Estimated by a model fitted to DFT

A single C interstitial and one Be atom in place of a host Zr atom on neighbouring sites in monoclinic ZrO2 was studied in ML-predicted HSE06 (remark: shallow levels aren't counted), where its energy of the -1/-2 transition above the valence band top equals 3.87 eV.
One Cr atom in an interstitial position in the first coordination shell of one Ga atom in place of a host Zr atom in Hf0.5Zr0.5O2 in hafnia's polar orthorhombic form, with Hf and Zr in alternate (001) planes was studied in ML-HSE06 (remark: shallow levels aren't counted), where its ε(-1/-2) − E_V equals 4.95 eV.
Within ML-estimated HSE06, the 1NN complex of the W_Hf substitutional defect with C substituting for O in monoclinic HfO2 is found to have a binding energy (positive if they attract) (between neutral defects) of 3.41 eV.
Cl on O's site next to interstitial C in B4 ZnO was studied in ML-predicted HSE06, where its binding energy evaluated at the valence band's top equals -1.44 eV.
Within ML-estimated HSE06, the nearest-neighbour pair of the N_Te substitutional defect and Si at a site normally held by Cd in zinc-blende CdTe (remark: shallow levels aren't counted) is found to have a transition level above valence band (+1/-1) of 1.45 eV.
Within surrogate HSE06, the Mg_Mo-Ti_Mo complex in molybdenite (MoS2) (P63/mmc) (remark: shallow levels aren't counted) is found to have a position of the 0/-1 level above the VBM of 0.03 eV.
Interstitial Ga and F at an interstitial site on neighbouring sites in α-GaN was studied in ML-estimated HSE06, where its charge-neutral pair binding energy equals 3.63 eV.
One Pt atom in place of a host C atom next to the Ca-on-C substitution in 3C-SiC was studied in ML-predicted HSE06 (remark: shallow levels aren't counted), where its +3/+2 level relative to the VBM equals 0.11 eV.
Y(i) in charge state +3 in Al2O3 (θ-phase) was studied in ML-r2SCAN, where its diffusion barrier equals 1.41 eV.
The As_O-O_i complex in bixbyite In2O3 was studied in ML-predicted HSE06, where its reaction energy gain for As_O(+1) + O_i(0) → As_O–O_i(+1) equals 2.39 eV.
A complex of interstitial Cl and interstitial vanadium in cubic diamond (carbon) was studied in ML-HSE06, where its binding energy Eb for Fermi level in the middle of the gap (positive = bound) equals 2.38 eV.
C on La's site next to interstitial Mn in hexagonal La2O3 was studied in ML-HSE06, where its binding energy (positive if they attract) (C_La(-1) + Mn_i(-1) → C_La–Mn_i(-2)) equals 3.09 eV.